Rough figures, taken from calculations and perturbed at random.

We consider Ar_i diffusion in boron nitride (F-43m, #216, zinc-blende, neutral), for which the approximate DFT (r2SCAN) migration barrier for 3D percolation is 1.2 eV.
We consider the R3m GeTe(11-20)/I-42d CuInTe2(001) interface, for which the approximate r²SCAN+rVV10 with HSE06 band edges ΔEv (GeTe relative to CuInTe2) is about 1.12 eV.
For the ε(0/-) − Ev of the complex formed by scandium on the silicon site and titanium on the silicon site in 4H-silicon carbide, approximate hybrid DFT (HSE06) yields about 0.89 eV.
For the Pnnm InS(100)/I41/amd TiO2(101) interface, the ΔEv (InS relative to TiO2) at the approximate r²SCAN+rVV10 with HSE06 band edges level of theory is -0.5 eV.
Question: For F-43m InSb(100) on P21/c Ag2SiS3(001), what is the ΔEv (InSb relative to Ag2SiS3) in approximate r²SCAN+rVV10 with HSE06 band edges? Answer: about 1.9 eV.
Density functional theory with approximate DFT (r2SCAN) puts the relative energy (substituting for Ga in atomic layer 3 of GaN, vs. main interface site) for In replacing Al or Ga at the interface of Al0.25Ga0.75N grown on GaN(0001) (sheet concentration of 2.85×10¹⁴ atoms/cm²) at 0.06 eV.
